Predictions of a model fitted to DFT for possibly hypothetical materials (not calculations)

Q: What does ML-r2SCAN meta-GGA give for Ba3Ga2Sn6Ge2As10 [P1]?
A: The modulus of rigidity (G) is 24.6 GPa.

Q: What does ML-r2SCAN meta-GGA give for Cs2Y8Ta5Ge11 [P-3]?
A: The modulus of rigidity (G) is 33.8 GPa.

Task: estimate the ML-r2SCAN meta-GGA result for BaNi2AsP [I4mm].
Answer: modulus of rigidity (G) 35.2 GPa

Q: What does ML-r²SCAN+rVV10 give for CuTe2O6F2 [P-1]?
A: The modulus of rigidity (G) is 35.4 GPa.

Q: What does ML-r2SCAN meta-GGA give for Ti6RuGa2 [P-62m]?
A: The modulus of rigidity (G) is 63 GPa.

Task: estimate the ML-r2SCAN meta-GGA result for LiCaGaF6 [P-31c].
Answer: modulus of rigidity (G) 36.3 GPa

Q: What does ML-r²SCAN+rVV10 give for Sc7NiTe2Ir [C2/c]?
A: The modulus of rigidity (G) is 36.5 GPa.

Task: estimate the ML-r²SCAN+rVV10 result for InSnGeN [Pmn2_1].
Answer: modulus of rigidity (G) 39.1 GPa

Task: estimate the ML-r2SCAN meta-GGA result for MgCrO3 [P4/mbm].
Answer: modulus of rigidity (G) 113 GPa

Task: estimate the ML-r²SCAN+U result for Rb4IrO8 [C2/c].
Answer: modulus of rigidity (G) 12.4 GPa

Q: What does ML-r²SCAN+rVV10 give for Y3In2Cu3O4 [C2/c]?
A: The modulus of rigidity (G) is 44.6 GPa.

Q: What does ML-r2SCAN meta-GGA give for K4SbAs3O12 [P-1]?
A: The modulus of rigidity (G) is 19.2 GPa.